Estimates, from a fitted model

Columns: ML-estimated fundamental band gap [electronvolts]; ML-estimated thermal conductivity k [W/m·K]; ML-estimated incompressibility [GPa]; ML-estimated average atomic volume [Å³]
Cu2SnO3: 1.57 4.2 102 12.92
Ga8Zn3O15: 4.56 10 192 10.45
Mn0.03Pd0.97Se2: 0.63 11 41.6 21.4
Bi6In4Se9S6: 1.02 0.69 40.7 25.9
CuVLiSe4: 0.63 1.6 25.7 22.0
AuAgSe4: 0.67 1.0 37.0 23.1
Co0.2Ir0.8As2: 0.84 11 172 16.95
Li3SmAl3Sb5: 0.56 2.3 44.1 24.6
LiAl2AgTe4: 2.47 1.4 39.0 29.2
VNaCl2O8: 3.17 1.4 19.7 14.28
Rb2PtCl4I2: 1.74 0.64 15.4 31.3
tetragonal In0.96Ga0.04CuSe2 (No. 122): 1.03 4.4 56 24.2
Ag0.42Na0.58AsSe2: 1.68 0.61 28.4 24.8
Ho3Mg0.5Si0.95Ge0.05S7: 2.69 1.1 76 20.6
Ca3Ti0.03Si1.97O7: 6.59 3.4 100 13.34
BiDySe2O9: 3.73 1.4 77 13.96
Pb2InS5Sb: 1.54 0.70 34.3 24.7
CuAl4La2Sr6O16: 3.06 2.2 113 14.09
Eu0.7Ca0.3Mg2Bi2: 0.22 2.7 34.8 30.6
PbVRbO4: 3.07 1.2 30.2 18.20
TbSr2SbO6: 4.02 2.6 143 14.20
Yb3Cr3SiGe3O17: 3.26 4.0 167 11.22
Tl2SBr6: 2.16 0.51 18.8 30.8
ScCuP2Se6: 1.52 3.3 32.9 23.6